# ML estimates for possibly hypothetical materials (not first-principles results)

Pd(111) on La2O3(0001) (A-type sesquioxide structure) / ML-r2SCAN+rVV10 (remark: this method failed a lab check) / ideal work of separation (W_sep) 1.3 J m⁻²
junction between In₀.₅Ga₀.₅As₀.₀₆₂₅Sb₀.₉₃₇₅ and In₀.₁₈₇₅Al₀.₂₅Ga₀.₅₆₂₅Sb (substrate: In₀.₆₂₅Al₀.₃₇₅As(001)) / ML-HSE06 + SOC (remark: this method failed a lab check) / ΔEc (second layer relative to the first layer) 0.3 eV
BeGeAsP (I212121) / ML-DFT-r2SCAN / estimated band gap Eg 0.9 eV
film of NiGe(101) on hexagonal Si₃N₄(101̄0) / ML-r2SCAN+rVV10 with HSE06 band edges (remark: this method failed a lab check) / electron injection barrier 4.0 eV